Estimates from a network trained on simulations for known or invented materials (not calculations):

crystalline Os3Hf/amorphous ZrO2, interfacial oxygen 2 nm⁻² by ML-DFT (r2SCAN) (remark: a learned potential made the glass) -> work of separation W_sep without relaxation 3.80 J m⁻²
HfIn on amorphous Al2O3 by ML-DFT (r2SCAN) (remark: a learned potential made the glass) -> work of separation W_sep without relaxation 1.06 J m⁻²
LaTa on amorphous HfO2 with 4.5 O/nm² between them by ML-DFT (r2SCAN) (remark: a learned potential made the glass) -> work of separation W_sep without relaxation 3.22 J m⁻²
largely disordered Zn3Ir/amorphous HfO2 by ML-DFT (r2SCAN) (remark: a learned potential made the glass) -> work of separation W_sep without relaxation 1.57 J m⁻²
TiMo/amorphous Al2O3 by ML-DFT (r2SCAN) (remark: a learned potential made the glass) -> work of separation W_sep without relaxation 3.31 J m⁻²
largely disordered TiZr on amorphous HfO2 by ML-DFT (r2SCAN) (remark: a learned potential made the glass) -> work of separation W_sep without relaxation 4.25 J m⁻²
largely disordered CaOs/amorphous ZrO2, interfacial oxygen 2 nm⁻² by ML-DFT (r2SCAN) (remark: a learned potential made the glass) -> work of separation W_sep without relaxation 4.02 J m⁻²
crystalline Ru3Rh/amorphous HfO2, interfacial oxygen 4.5 nm⁻² by ML-DFT (r2SCAN) (remark: a learned potential made the glass) -> work of separation W_sep without relaxation 1.73 J m⁻²